ML estimates for real and hypothetical materials (not first-principles results).

| Formula | Space group | Case | Method | Result |
|---|---|---|---|---|
| Au₂PtSc₈ | No. 12 | neutral Pt vacancy, under platinum-rich conditions | ML-r2SCAN | E_form 4.36 eV |
| Bi(0001) on La2O3(0001) (A-type sesquioxide structure) | - | - | ML-r²SCAN+rVV10 with HSE06 band edges | Schottky barrier height for electrons 2.83 eV |